Within ML-r²SCAN, U₂SiO₈·2H₂O [Fddd, orthorhombic] is found to have a hole mass of 3 m_e. Within ML-r²SCAN, a (010)-oriented ScCu₃Zn₉ surface [C2/m, monoclinic] is found to have a surface energy of 1.4 J/m2. Within ML-LDA, Zr₃Ti₁₂In₂Bi₅ [F4̄3m, cubic] is found to have a predicted band gap of 0.0 eV. Within ML-r2SCAN and r2SCAN+rVV10, Pa₄Bi₃SbSe₁₆ [C2/m, monoclinic] is found to have a static permittivity of 28. A Ta dopant on a Ga site (TaGa) in ordered AgGaSe₀.₅S₁.₅ [C2, monoclinic] was studied in an ML model of the study of a defect (r2SCAN, against HSE06's band edges, with one trapped carrier's self-interaction removed) (remark: further charges may be stable), where its defect's formation energy in mid-gap, under the growth that favours it equals 1.9 eV. Within ML-r²SCAN, TaTi3RhIr3GeSb3 [R3m] is found to have a bulk modulus of 175 GPa. a-S-Se-Ge (26 at.% Se and 20 at.% Ge, balance S) was studied in ML-r2SCAN+rVV10 (remark: a learned potential made the glass), where its formation energy equals -0.1 eV/atom. Within ML-r2SCAN+rVV10 with HSE06 band edges, monoclinic SrGeO₃(101̄) covered by cubic ZrC(100) (remark: this method failed a lab check) is found to have an electron barrier of 0.8 eV.